Surrogate-model predictions

* m-HfO2, P substituting for O directly beside Mo on the Hf sublattice: estimated HSE06 binding energy (positive if they attract) (Mo_Hf(+2) + P_O(+5) → Mo_Hf–P_O(+7)) -1.62 eV